Estimates, from a fitted model

Columns: ML-estimated index of refraction; ML-estimated fundamental band gap [eV]; ML-estimated highest phonon frequency [meV]
MgAs2I12 is 2.74, 1.7, 33.5
Li2Zr3SO10 is 1.86, 5.5, 135
Fe2CCl2O3 is 1.77, 3.6, 182
(CH4)2PdCl4 is 1.67, 3.1, 390
Mn2NF is 2.20, 3.2, 61.6
SrSi2(FeO4)2 is 1.82, 2.6, 132
MgAg2H12S2O14 is 1.57, 4.4, 405
FeI3 is 2.65, 2.6, 26.5
CrCu4Cl6O22 is 1.77, 2.8, 145
Rb2Sn4Sb3Cl19 is 1.93, 3.0, 38.3
PrBePO is 2.86, 1.9, 83.4
Nd3TaCd2TeO12 is 2.05, 3.7, 94.7
PdSe2O6 (space group P21/c) is 2.08, 2.2, 109
Zn2P6O17 is 1.58, 7.3, 161
Sr3CaRuO6 is 2.07, 1.0, 77.5
BaNaH3 is 1.90, 3.9, 108
W0.6Mo0.4O3 is 2.42, 2.6, 129
Cr2In4Si3Pb3O18 is 2.07, 2.6, 122
K2CuH4Br4O2 is 1.72, 2.6, 275
Ta2Be4O9 is 1.96, 5.1, 126
RbK3Se2O8 is 1.53, 5.2, 114
CsAuC2N2 (space group R-3) is 1.65, 3.9, 280
Ca0.96Li0.04ZnSi2O6 is 1.72, 6.7, 132
RbIF2 is 1.61, 3.0, 48.2
(NH4)2Ca2(SeO4)3 is 1.66, 4.9, 288
InAgAs2O7 is 1.82, 3.1, 118
K4Rb6Pd5Br26 is 2.14, 1.5, 32.3
Na10Cr2C3O17 is 1.66, 2.8, 178
F2 (space group P63/mmc) is 1.41, 6.3, 138
Ag3BiS3 is 3.21, 1.6, 37.9
NiScO(NdO3) is 2.13, 3.3, 90.7
CuTeF6 is 1.56, 3.5, 78.7